| Formula | Symmetry | Case | Method | Remark | Result |
|---|---|---|---|---|---|
| LaPuBr$_5$ (lanthanum plutonium bromide) | P2$_1$/m, #11 | - | ML-r2SCAN+rVV10 | - | electron effective mass 8.5 m_0 |
| amorphous Ga2Ti2O7 on monolayer MoS2 | - | - | ML-r2SCAN with hybrid band edges | a learned potential made the glass; this method failed a lab check | CBO (Ga$_2$Ti$_2$O$_7$ minus MoS$_2$) 0.94 eV |
| amorphous Sr48Al45La7 oxide | - | - | ML-r²SCAN | a learned potential made the glass | formation energy -3.17 eV/atom |
| Ni-Ti-Al compound Ni$_2$TiAl | Fm-3m, #225 | (111) surface plane | ML-r²SCAN | - | E$_{vac}$ − E$_F$ 4.09 eV |
| Al$_2$GaNa$_4$Si$_3$O$_{12}$Cl | Cc, #9 | - | ML-r²SCAN | - | lattice contribution to the thermal conductivity at room temperature (directional average, single isotope per element, r2SCAN + BTE) 3.3 W/m·K |
| monoclinic Ga$_2$MnS$_4$ | - | (10-1) surface plane, from the bulk band edges | ML-r2SCAN+rVV10 | - | valence band maximum below the vacuum level 5.99 eV |
| Sr$_5$La$_{19}$Bi$_3$S$_{29}$ (strontium lanthanum bismuth sulfide) | P1, #1 | - | ML-r²SCAN | - | static dielectric constant ε$_0$ 19.3 |
| NaLiHgSe2 | C2/m | (11-2) surface, from the bulk band edges | ML-r2SCAN+rVV10 | - | valence band maximum below the vacuum level 5.18 eV |
| Hg0.5Mg0.5Se/CdSe0.6875Te0.3125 on ZnTe(110) | - | - | ML-HSE06 with spin–orbit coupling | this method failed a lab check | barrier height for holes going from Hg$_{0.5}$Mg$_{0.5}$Se to CdSe$_{0.6875}$Te$_{0.3125}$ -0.51 eV |
| P-3m1 La2O2S(01-11) on P63/mmc MoS2(0001) | - | - | ML-r2SCAN+rVV10 | this method failed a lab check | work of separation W$_{sep}$ 0.40 J/m^2 |
| Mg$_2$NbN$_3$ (magnesium niobium nitride) | P4$_2$/mmc, #131 | - | ML-r²SCAN | - | shear modulus 60 GPa |
| K$_2$SrTe$_2$O$_8$ | P1, #1 | - | ML-r2SCAN+rVV10 | - | estimated band gap 3.12 eV |
| CsHg3Bi | Cmcm | (131) surface | ML-r2SCAN+rVV10 | - | E$_{surf}$ 0.41 J/m^2 |
| LiAgMnI$_4$ (lithium silver manganese iodide) | I-4, #82 | - | ML-HSE06 | - | estimated band gap 3.88 eV |
| W-Co-Ni compound WCoNi$_2$ | I-4m2, #119 | - | ML-r²SCAN | - | free-carrier plasma frequency 4.05 eV |
| Pt-Cu-Au compound PtCu$_4$Au | Pmmm, #47 | - | ML-PBEsol | - | electrical resistivity at 300 K 3.26 μΩ·cm |